Estimates from a network trained on simulations for possibly hypothetical materials (not calculations)

[ML-r²SCAN+rVV10 with HSE06 band edges] tetragonal HInSe2 [I-42d], indium-on-hydrogen antisite defect (remark: further charges may be stable): transition level above valence band (+1/0) = 0.88 eV
[ML-DFT-r2SCAN] FeCoGa2 [P4/mmm], (101) surface: work function = 4.39 eV
[ML-DFT-r2SCAN] (11-20)-oriented trigonal Al6O surface [P-31m]: work function = 4.06 eV
[ML-r²SCAN+rVV10] PdNb8S20 [C2/m]: bulk modulus = 42.4 GPa
[ML-r²SCAN on a learned potential's paths] hexagonal BaSn5 [P6/mmm], tin vacancy hopping, path: the easiest: migration barrier = 0.27 eV
[ML-RPBE] (111)-oriented tetragonal Sc5In4Ga surface [P4/mmm]: adsorption energy of OH by RPBE = -1.91 eV
[ML-r²SCAN+rVV10 with HSE06 band edges] monoclinic Tl3GaSe3 [P2_1/m], vacant selenium site, in the growth that favours it most (remark: further charges may be stable): formation energy with Fermi level in mid gap = 0.98 eV
[an ML model of a dielectric-dependent hybrid with spin–orbit coupling] potassium niobate/lanthanum aluminate heterojunction, pseudomorphic on LaAl0.25Sc0.75O3(001) (remark: this method failed a lab check): electron barrier from the first layer into the second = 2.38 eV